Q: What does ML-DFT-r2SCAN give for La3Pr5Mg2Pb5Au5 (space group No. 156)?
A: The enthalpy of formation is -0.83 eV atom⁻¹.

Task: estimate the ML model of the study of a defect (r2SCAN, against HSE06's band edges) result for interstitial H in B3As2P (space group Cc) (remark: further charges may be stable).
Answer: ΔHf of the defect at EF = E_VBM + Eg/2 in its most favorable growth limit 3.09 eV